Rough figures, taken from calculations and perturbed at random.

The predicted three-dimensional migration energy for interstitial F diffusion in MgO (q=-1), using approximate r2SCAN meta-GGA, is about 0.79 eV.
The approximate r2SCAN meta-GGA result for the upper-bound migration barrier for 3D percolation of diffusion of Zr-site Si via Zr vacancies in ZrO<sub>2</sub> (P2<sub>1</sub>/c, No. 14, monoclinic, q=-4) is about 4.5 eV.
The approximate r2SCAN+rVV10 with HSE06 band edges prediction for the VBO (As<sub>2</sub>Te<sub>3</sub> − BaCu<sub>2</sub>Se<sub>2</sub>) of C2/m As2Te3(001) on Pnma BaCu2Se2(101) is about -0.31 eV.
In this work, the energy to transfer the dopant from the Si<sub>0.75</sub>Ge<sub>0.25</sub> interior to the interface for the Si<sub>0.75</sub>Ge<sub>0.25</sub>/Si(001) heterojunction with C on an interfacial Ge or Si site (0.42×10¹⁴ per cm²) (remark: the alloy is an ordered stand-in) at the approximate r2SCAN meta-GGA level is about -0.1 eV.
This section concerns Tc-doped Ni at 650 K, whose grain boundary segregation free energy in approximate r2SCAN meta-GGA is 0.03 eV.
The approximate r2SCAN+rVV10 with HSE06 band edges value of the E<sub>c</sub> − E<sub>F</sub> at the interface for Fd-3m YRh2(111) on F-43m InSb(111)A (remark: this method failed a lab check: a barrier's change between two metals on one substrate) is -0.23 eV.
For Ti migration by the vacancy mechanism in InP (F-43m, zinc-blende, on In's site, paired with a vacancy of In, charge -2), the highest solute-jump saddle-point energy E<sub>sp</sub> expected from approximate r2SCAN meta-GGA is 1.02 eV.
In the case of silicon sitting on aluminum or gallium sites where the AlN layer meets the underlying GaN(0001) (2.85×10¹⁴ per cm²), the energy to transfer the dopant from the GaN interior to the interface from approximate HSE06 hybrid DFT is about 0.25 eV.
For 1L-PtSe<sub>2</sub> in contact with Re(10-10) (remark: the sheet didn't stay whole), the work of separation without relaxation expected from approximate r2SCAN+rVV10 is about 3.99 J/m².
Within approximate PBE0, the pair binding energy (Al<sub>La</sub>[+] + Sr<sub>La</sub>[-] → (Al<sub>La</sub>–Sr<sub>La</sub>)[0], positive means attraction) for the Al<sub>La</sub>–Sr<sub>La</sub> complex in A-La<sub>2</sub>O<sub>3</sub> comes to -0.2 eV.
In the case of the AlGaN<sub>2</sub>(0001)/YCu<sub>2</sub> interface (remark: this method failed its lab check), the E<sub>F</sub> − E<sub>v</sub> at the interface from approximate r2SCAN with HSE06 band edges is about 2.36 eV.
System: N replacing Ge or Si at the interface between Ge and the Si(110) substrate (1.59×10¹⁴ per cm²) (remark: another sort of site lies lower); functional: approximate r2SCAN meta-GGA; solute segregation energy ΔE<sub>seg</sub> referenced to a bulk-like site in Ge: about -0.65 eV.
The short answer is that the approximate r2SCAN+rVV10 with HSE06 band edges E<sub>c</sub> − E<sub>F</sub> at the interface for a film of Ti<sub>2</sub>GaC(0001) [P6<sub>3</sub>/mmc] on InSe(0001) [P6<sub>3</sub>/mmc] (remark: this method failed a lab check: a barrier's change between two metals on one substrate) is 0.7 eV.
